Estimates for ideal, clean interfaces

{"formula": "hexagonal LiO(11-20) on an orthorhombic YFeO3(001) substrate", "xc": "ML-r2SCAN+rVV10", "work of separation (WoS) [J/m²]": 2.09}
{"formula": "Os(0001) on LiTaO3(11−20) (lithium niobate structure)", "xc": "ML-r2SCAN+rVV10", "remark": "this method failed a lab check: a work of adhesion's change between two substrates", "interfacial cleavage energy [J/m²]": 1.6}
{"formula": "Im-3m Cr(111) on Im-3m Li(111)", "xc": "ML-r2SCAN+rVV10", "work of separation (WoS) [J/m²]": 1.98}
{"formula": "tetragonal NbGa3(001) on a hexagonal Ti3SiC2(0001) substrate", "xc": "ML-r2SCAN+rVV10", "work of separation (WoS) [J/m²]": 4.31}
{"formula": "Fm-3m TaC(100) on R-3c PrAlO3(10-14)", "xc": "ML-r2SCAN+rVV10", "remark": "this method failed a lab check: work of separation", "work of separation (WoS) [J/m²]": 1.1}
{"formula": "Zn(0001)/Si-ended CoSi(111) stack", "xc": "ML-r2SCAN+rVV10", "remark": "this method has passed no lab check, and failed one on pairs that react", "interfacial cleavage energy [J/m²]": 2.41}
{"formula": "hexagonal Ti2GaC(0001) on a tetragonal Cu2ZnGeSe4(101) substrate", "xc": "ML-r2SCAN+rVV10", "remark": "this method failed a lab check: work of separation", "work of separation (WoS) [J/m²]": 3.51}
{"formula": "cubic RuAl(111) on an orthorhombic Ni2Si(101) substrate", "xc": "ML-r2SCAN+rVV10", "work of separation (WoS) [J/m²]": 4.66}
{"formula": "cubic TiRu(100) on a rhombohedral Sb(01-15) substrate", "xc": "ML-r2SCAN+rVV10", "work of separation (WoS) [J/m²]": 3.11}
{"formula": "La(111)/LaPO4(010) stack", "xc": "ML-r2SCAN+rVV10", "remark": "this method failed a lab check: a work of adhesion's change between two substrates", "interfacial cleavage energy [J/m²]": 0.96}
{"formula": "orthorhombic ZrGe2(010) on a cubic GaSb(100) substrate", "xc": "ML-r2SCAN+rVV10", "remark": "this method failed a lab check: work of separation", "work of separation (WoS) [J/m²]": 1.81}
{"formula": "cubic FeNi3(100) on an orthorhombic YGe3(010) substrate", "xc": "ML-r2SCAN+rVV10", "work of separation (WoS) [J/m²]": 4.14}
{"formula": "cubic TiRu(110) on a tetragonal Ba2ZrO4(001) substrate", "xc": "ML-r2SCAN+rVV10", "remark": "this method failed a lab check: work of separation", "work of separation (WoS) [J/m²]": 1.43}
{"formula": "hexagonal NiAs(10-10) on a cubic K(110) substrate", "xc": "ML-r2SCAN+rVV10", "work of separation (WoS) [J/m²]": 1.29}
{"formula": "cubic SrTiO3(100) on a tetragonal CuBSe2(101) substrate", "xc": "ML-r2SCAN+rVV10", "work of separation (WoS) [J/m²]": 0.72}
{"formula": "cubic Cu(111) on a hexagonal Hf5Si3(10-11) substrate", "xc": "ML-r2SCAN+rVV10", "work of separation (WoS) [J/m²]": 3.3}
{"formula": "cubic K2S(111) on a monoclinic Ga4GeO8(20-1) substrate", "xc": "ML-r2SCAN+rVV10", "work of separation (WoS) [J/m²]": 0.49}
{"formula": "hexagonal AlB2(10-12) on a cubic Mg3NF3(100) substrate", "xc": "ML-r2SCAN+rVV10", "remark": "this method failed a lab check: work of separation", "work of separation (WoS) [J/m²]": 1.56}
{"formula": "hexagonal AuSn(10-10) on a hexagonal MgB2(10-11) substrate", "xc": "ML-r2SCAN+rVV10", "work of separation (WoS) [J/m²]": 1.45}
{"formula": "orthorhombic ZrGe2(010) on a tetragonal MgAs4(100) substrate", "xc": "ML-r2SCAN+rVV10", "remark": "this method failed a lab check: work of separation", "work of separation (WoS) [J/m²]": 1.57}
{"formula": "P6/mmm CoSn(20-21) on I-42d ZnCN2(110)", "xc": "ML-r2SCAN+rVV10", "remark": "this method failed a lab check: work of separation", "work of separation (WoS) [J/m²]": 0.81}
{"formula": "hexagonal Mo2GaC(0001) on a hexagonal V2AlC(0001) substrate", "xc": "ML-r2SCAN+rVV10", "work of separation (WoS) [J/m²]": 5.96}
{"formula": "cubic LaPb3(100) on an orthorhombic Fe3Al2Si4(010) substrate", "xc": "ML-r2SCAN+rVV10", "work of separation (WoS) [J/m²]": 2.06}
{"formula": "trigonal Ta2C(01-11) on an orthorhombic TcP3(100) substrate", "xc": "ML-r2SCAN+rVV10", "remark": "this method failed a lab check: work of separation", "work of separation (WoS) [J/m²]": 2.83}
{"formula": "cubic HfMo2(100) on a cubic HfW2(100) substrate", "xc": "ML-r2SCAN+rVV10", "work of separation (WoS) [J/m²]": 7.32}
{"formula": "W(100) (Im-3m) on an orthorhombic ZrSi(010) substrate", "xc": "ML-r2SCAN+rVV10", "work of separation (WoS) [J/m²]": 4.69}
{"formula": "F-43m LuNiSb(110) on F-43m NbRuSb(110)", "xc": "ML-r2SCAN+rVV10", "work of separation (WoS) [J/m²]": 3.71}
{"formula": "trigonal NiTe2(0001) on a trigonal MgAl2C2(0001) substrate", "xc": "ML-r2SCAN+rVV10", "remark": "this method failed a lab check: work of separation", "work of separation (WoS) [J/m²]": 0.79}
{"formula": "hexagonal Zr(0001) on a tetragonal ZnIn2Se4(001) substrate", "xc": "ML-r2SCAN+rVV10", "remark": "this method failed a lab check: work of separation", "work of separation (WoS) [J/m²]": 2.95}
{"formula": "Zn(0001)/MgF2(110) stack", "xc": "ML-r2SCAN+rVV10", "remark": "this method failed a lab check: a work of adhesion's change between two substrates", "interfacial cleavage energy [J/m²]": 0.34}
{"formula": "rhombohedral PdCoO2(0001) on a monoclinic ZrTe3(001) substrate", "xc": "ML-r2SCAN+rVV10", "work of separation (WoS) [J/m²]": 2.47}
{"formula": "tetragonal NbRu(101) on a hexagonal Mg(10-10) substrate", "xc": "ML-r2SCAN+rVV10", "work of separation (WoS) [J/m²]": 2.73}